# Learned estimates of DFT results for real and hypothetical materials (not simulated directly)

ML-r²SCAN predicts that a neutral Co vacancy in Hf3Co8Ag (R3m) (Co-rich) has a formation energy before relaxation of 1.73 eV.

ML-r²SCAN gives La4In (I4/m, No. 87) an elastic constant C44 of 23.6 GPa.

ML-r²SCAN predicts that Zr2CoPdCu2In2 (P-4m2, No. 115) has a speed of sound (longitudinal) of 4.90 km/s.

ML-r²SCAN gives Zr15Ru12N29 (R-3m, No. 166) a modulus of elasticity in tension of 311 GPa.

ML-r²SCAN gives V6PdFe (P4/mmm, No. 123) a ρ_0 × λ of 12.5 ×10⁻¹⁶ Ω m².

ML-r²SCAN predicts that Ba3Mg2Pd4Zn2 (P-3m1, No. 164) has an imaginary dielectric function ε_2 (interband only) at 3 eV of 8.2.

ML-r²SCAN predicts that Ba2BPt4As3 (P-3m1) has a reflection dip wavelength λ_dip of 512 nm.

ML-r²SCAN gives Cs2SiTeS2 (C2/m, No. 12) a r²SCAN bandgap excluding SOC of 2.55 eV.

ML-r²SCAN predicts that Zn2Zr3SbN6 (C2/m, No. 12) has an imaginary dielectric function ε_2 (interband only) at 1.25 eV of 6.1.

ML-r²SCAN predicts that CaIr5Bi2 (Immm) has an imaginary part of the dielectric function at 633 nm of 26.4.

ML-r²SCAN predicts that ScTaMn4B4 (P4/mmm, No. 123) has an elastic constant C12 of 127 GPa.

ML-r²SCAN gives YRhCuSn2 (I-4m2, No. 119) a σ_abs/V for a small spherical nanoparticle in water at λ = 400–700 nm of 19.8 μm²/μm³.

ML-DD-r2SCANH with spin-orbit coupling predicts that CsLiHgTe2 (I-4m2) has a lowest direct band-to-band transition energy minus band gap in DD-r2SCANH of 0.002 eV.

ML-r2SCAN+rVV10 gives TaAs(001) on a PbF2(111) substrate a shortest interatomic distance across the interface of 2.01 Å.

ML-r2SCAN+rVV10 with HSE06 band edges gives Zr(0001) on an OsSb2(110) substrate, lattice match 3 (remark: this method failed a lab check) an E_F − E_v at the interface of 0.71 eV.

ML-r²SCAN gives AcCdClO6 (P312, No. 149) an E_coh with spin-orbit coupling of 3.81 eV per atom.